Output of a DFT surrogate for real and hypothetical materials (not first-principles results).

| Compound | Functional | Spacing [Å] |
|---|---|---|
| Ba(110) on corundum-type Ga2O3(01−12) | ML-r2SCAN+rVV10 | 1.64 |
| Ru(0001) on B-terminated Mo2B(001) | ML-r2SCAN+rVV10 | 1.49 |
| Bi(0001) on C-ended Ti3AlC(111) (antiperovskite structure) | ML-r2SCAN+rVV10 | 1.75 |
| K(110) on Al-terminated LiAlO2(101) | ML-r2SCAN+rVV10 | 1.29 |
| Ir(001) on KBr(001) | ML-r2SCAN+rVV10 | 2.65 |
| Fe(110) on VN(001) | ML-r2SCAN+rVV10 | 1.85 |
| CuPd(110) on K-terminated KMgF3(001) | ML-r2SCAN+rVV10 | 2.89 |
| Li(110) on Ni2Si(210) | ML-r2SCAN+rVV10 | 1.70 |
| NiAl(110) on LiNbO3(11−20) | ML-r2SCAN+rVV10 | 1.68 |
| In(101) on BaSO4(001) | ML-r2SCAN+rVV10 | 2.60 |
| Ir(001) on Ti-terminated Ti2SC(0001) | ML-r2SCAN+rVV10 | 2.15 |
| Pt(001) on Si-terminated Mo3Si(110) | ML-r2SCAN+rVV10 | 1.45 |